{"compound": "V2GaFeO8", "space_group": "C2/m", "method": "ML-r²SCAN+U", "remark": "without LO-TO splitting", "maximum zone-center phonon frequency (no LO-TO splitting) [1/cm]": 970}